Machine-learning estimates, not calculations

Crystal & Space group & System & Theory & Remark & Result \\
\hline
cubic Sc2O3 & Ia-3 & Lu on Sc's site next to interstitial Sc & ML-estimated HSE06 & shallow levels aren't counted & ε(+/2+) − Ev 4.55 eV \\
BN & F4̄3m, No. 216 & Ca substituting for B complexed with Sn substituting for B & ML-HSE06 & - & pairing energy (Ca_B (q = +1) + Sn_B (q = +1) -> (Ca_B–Sn_B) (q = +2), energy cost of separating the pair) 0.27 eV \\
zinc-blende ZnSe & - & P hopping between interstitial positions, +1 charge state & estimated r²SCAN & - & migration barrier 0.67 eV \\
InGaZnO₄ & P2/m, No. 10 & Sb substituting for Ga complexed with Sr substituting for In, long-range-ordered alloy & ML-predicted HSE06 & - & pairing energy (EF at midgap, energy cost of separating the pair) 0.6 eV \\
beta-Si₃N₄ & - & C substituting for Si complexed with Te substituting for N & surrogate HSE06 & - & pairing energy (C_Si (q = -2) + Te_N (q = -1) -> (C_Si–Te_N) (q = -3), energy cost of separating the pair) 3.66 eV \\
monoclinic Ga₂O₃ & - & Cl substituting for O complexed with interstitial Ni & surrogate HSE06 & - & pairing energy (neutral defects, energy cost of separating the pair) 0.08 eV \\
quartz-type GeO₂ & - & S substituting for O complexed with Zr substituting for Ge & ML-HSE06 & - & pairing energy (S_O (q = +2) + Zr_Ge (q = 0) -> (S_O–Zr_Ge) (q = +2), energy cost of separating the pair) 0.69 eV \\
4H-SiC & P63mc & S on C's site next to S on C's site & ML-estimated HSE06 & shallow levels aren't counted & ε(0/+) − Ev 2.82 eV \\